Estimates for ideal, clean interfaces

With ML-predicted r2SCAN+rVV10, we obtain for Fm-3m HoN (100) grown on P2_1/m In6S7 (001) a work of separation of 0.67 J/m².

Calculations on Pm-3m Ni3Si (100) grown on P-42_1m AgYTe2 (001) with ML-predicted r2SCAN+rVV10 (remark: this method failed a lab check: work of separation) yield a work of separation of 2.13 J/m².

With ML-predicted r2SCAN+rVV10, we obtain for Fm-3m NbN (100) grown on I4/mmm Bi2O2Se (103) (remark: this method failed a lab check: work of separation) a work of separation of 1.52 J/m².

Calculations on Fm-3m Pd (110) grown on Fm-3m ScSe (100) with ML-predicted r2SCAN+rVV10 yield a work of separation of 3.29 J/m².

Calculations on Fm-3m Au(111) on R-3 BaSnF6(01-12) with ML-predicted r2SCAN+rVV10 (remark: this method failed a lab check: work of separation) yield a work of separation of 0.36 J/m².

With ML-predicted r2SCAN+rVV10, we obtain for R-3m B13C2 (01-15) grown on Fdd2 Y3Ge5 (001) a work of separation of 2.66 J/m².

Calculations on I4/mmm TiGa3 (001) grown on Fm-3m RbF (100) with ML-predicted r2SCAN+rVV10 (remark: this method failed a lab check: work of separation) yield a work of separation of 0.45 J/m².

With ML-predicted r2SCAN+rVV10, we obtain for P21/m ZrS3(001) on P3121 AlAsO4(01-12) a work of separation of 0.28 J/m².

Calculations on P2_1/c PrCuS2 (001) grown on P-3m1 HfS2 (0001) with ML-predicted r2SCAN+rVV10 yield a work of separation of 0.3 J/m².

With ML-predicted r2SCAN+rVV10, we obtain for Pnma CoB (210) grown on Fm-3m MgSe (100) (remark: this method failed a lab check: work of separation) a work of separation of 1.21 J/m².

With ML-predicted r2SCAN+rVV10, we obtain for P63/mmc Nb2GaC(0001) on R-3m KNdTe2(0001) (remark: this method failed a lab check: work of separation) a work of separation of 0.51 J/m².

Calculations on W2B (101) (CuAl2 type) covered by Bi (0001) with ML-predicted r2SCAN+rVV10 (remark: this method has passed no lab check, and failed one on pairs that react) yield a work of separation of 1.88 J/m².